Estimates for ideal, clean interfaces

When cubic ZrN(100) on cubic V3Ge(110) is calculated with surrogate r²SCAN+rVV10, the work of separation (WoS) is 3.87 J/m2.

When hexagonal BaAg5(0001) on orthorhombic Ca2Si(100) is calculated with surrogate r²SCAN+rVV10 (remark: this method failed a lab check: work of separation), the work of separation (WoS) is 1.25 J/m2.

We ran surrogate r²SCAN+rVV10 on fcc Cu(111) on L12 Ni3Si(100) and found that its work of separation (WoS) is 4.12 J/m2.

When trigonal PtSe2(0001) on hexagonal MgB2(0001) is calculated with surrogate r²SCAN+rVV10, the work of separation (WoS) is 1.2 J/m2.

We ran surrogate r²SCAN+rVV10 on I4/mmm Ba2ZrS4(001) on Pm-3m Ca3BiN(100) and found that its work of separation (WoS) is 0.96 J/m2.

When CrSi2-type TaGe2(10-10) on cubic V3Sb(100) is calculated with surrogate r²SCAN+rVV10, the work of separation (WoS) is 3.89 J/m2.

When full-Heusler Co2FeAl(110) on cubic CsCl(110) is calculated with surrogate r²SCAN+rVV10 (remark: this method failed a lab check: work of separation), the work of separation (WoS) is 0.41 J/m2.

When cubic PrB6(111) on tetragonal TaO2(101) is calculated with surrogate r²SCAN+rVV10, the work of separation (WoS) is 1.91 J/m2.

When I41/amd YSi2(001) on Pbcn Rh2S3(100) is calculated with surrogate r²SCAN+rVV10 (remark: this method failed a lab check: work of separation), the work of separation (WoS) is 1.82 J/m2.

When orthorhombic BaAg2(011) on orthorhombic Nb2C(201) is calculated with surrogate r²SCAN+rVV10, the work of separation (WoS) is 1.91 J/m2.

We ran surrogate r²SCAN+rVV10 on cubic SrTl(110) on rhombohedral CrBr3(0001) (remark: this method failed a lab check: work of separation) and found that its work of separation (WoS) is 0.48 J/m2.

When cubic Fe(111) on tetragonal SrGa4(101) is calculated with surrogate r²SCAN+rVV10, the work of separation (WoS) is 2.97 J/m2.

When P4132 Ta3Al2C(100) on I4/mmm VNi3(001) is calculated with surrogate r²SCAN+rVV10, the work of separation (WoS) is 4.92 J/m2.

When L12 VRh3(111) on A15 Cr3Si(111) is calculated with surrogate r²SCAN+rVV10, the work of separation (WoS) is 5.03 J/m2.

When tetragonal BaS3(001) on cubic CaO(100) is calculated with surrogate r²SCAN+rVV10, the work of separation (WoS) is 0.32 J/m2.

We ran surrogate r²SCAN+rVV10 on pyrite-type PdAs2(100) on bcc Cr(100) and found that its work of separation (WoS) is 3.07 J/m2.